Surrogate-model predictions

1. monoclinic HfO2, P atom occupying an O site paired with a vacant Hf site: ML-estimated HSE06 binding energy of the complex formed via P_O(+3) + v_Hf(-2) → P_O–v_Hf(+1) 7.21 eV
2. zinc-blende AlAs, lanthanum replacing an aluminum atom next to a molybdenum atom occupying an aluminum site: estimated HSE06 pair binding energy at total charge +2 0.11 eV